Machine-learning estimates, not calculations

formula; theory; remark; work of separation per unit area [J m⁻²]
hexagonal Zr5Ge3(10-10)/hexagonal TaSi2(10-10) interface; surrogate r2SCAN+rVV10; -; 4
orthorhombic BaPd(010)/orthorhombic MoP2(010) interface; surrogate r2SCAN+rVV10; -; 1.4
cubic MgPd(111)/cubic Co2MnGa(110) interface; surrogate r2SCAN+rVV10; -; 3
hexagonal Sc5Si3(10-10)/monoclinic NbSe3(001) interface; surrogate r2SCAN+rVV10; -; 2.5
InSe(0001) [P6_3/mmc]/trigonal BaMg2Bi2(0001) interface; surrogate r2SCAN+rVV10; -; 0.3
tetragonal InBi(102)/cubic C(110) interface; surrogate r2SCAN+rVV10; this method failed a lab check: work of separation; 1.6
orthorhombic SrHfO3(010)/cubic MgAl2O4(100) interface; surrogate r2SCAN+rVV10; -; 2.4
trigonal IrGe4(0001)/orthorhombic Cu3Sn(021) interface; surrogate r2SCAN+rVV10; -; 2
fcc Al(111)/cubic V3Sb(100) interface; surrogate r2SCAN+rVV10; -; 3.1
cementite-type Cr3C(001)/hexagonal GaN(10-10) interface; surrogate r2SCAN+rVV10; this method failed a lab check: work of separation; 4
hexagonal MgB2(10-10)/monoclinic Ir4Si5(10-1) interface; surrogate r2SCAN+rVV10; -; 3.3
Pm-3m YPd3(100) on P-3m1 Ba3MgNb2O9(01-11); surrogate r2SCAN+rVV10; this method failed a lab check: work of separation; 2.5
Pmc21 AlInN2(010) [wurtzite (10-10)] on Pbcn BiVO4(010); surrogate r2SCAN+rVV10; -; 1.1
cubic TaN(100)/orthorhombic BiF3(010) interface; surrogate r2SCAN+rVV10; this method failed a lab check: work of separation; 1.8
Pm-3m TbHg(100) on P63/mmc Mg(0001); surrogate r2SCAN+rVV10; -; 1.6
P63/mmc Ti(0001) on P212121 GeF2(101); surrogate r2SCAN+rVV10; this method failed a lab check: work of separation; 3.4